# Neural-network predictions for known or invented materials (not simulated directly)

AlTiSbO$_{6}$ [P4$_{2}$nm] was studied in ML-r2SCAN+U, where its elastic constant C$_{66}$ equals 223 GPa.